Surrogate-model predictions for real and hypothetical materials.

compound, space group, case, method, remark, ionisation energy [eV]
SrCuSbS4, #82, (1 0 0)-oriented surface, ML-r2SCAN, -, 5.6
LiTl3Ag2Mg2Cd2S10, C222, (011) surface, ML-r2SCAN, -, 5.8
C14H20BN, #11, (0 1 0)-oriented surface, ML-r2SCAN+rVV10, -, 5.0
LiLaTmTiO5Cl, P4/nmm, (100) surface, ML-r2SCAN+rVV10, 4f levels left out, 6.3
Bi12PdO20, I-4, (130) surface, ML-r2SCAN, -, 4.7
PuTlFeSiO8, P-31c, (0001) surface, ML-r2SCAN, -, 6.8
Al2Se5, #12, (2 0 -1)-oriented surface, ML-r2SCAN+rVV10, -, 5.6
ordered KI0.2Br0.8, #139, (1 0 7)-oriented surface, ML-r2SCAN+rVV10, -, 5.8